Neural-network predictions for known or invented materials (not first-principles results):

[ML-DFT (r2SCAN)] Cu₂Sc₄O (Fd3̄m): spin polarization ratio at the Fermi energy (absolute value) = 20.8 %
[ML-DFT (r2SCAN)] Mn3Ir2As3 (Imm2): spin polarization ratio at the Fermi energy (absolute value) = 1.1 %